Estimates, from a fitted model

ML-estimated forbidden gap [eV]
SrMn3Ni3Bi8O22, 1.49
CsTiO3, 3.77
Na2SnCdO4, 3.47
Zn0.3Mg0.7S, 4.40
Cs3Sb0.3Cr1.7Cl9, 2.44
Na2HfTeO6, 3.63
S1.7Se0.3Si, 2.99
InAg1.75Bi4.8875As0.8625Se11, 0.74
B40H42, 7.13
GaP4Se8 (F-43m), 1.83
Ca9B2C4F8, 2.73
Si0.5B0.5, 1.36
Sn4AlTe3, 0.51
BaK2GeS4, 3.79
TlNdGa4Se8, 2.27
InNd0.08O3Sm0.92, 4.21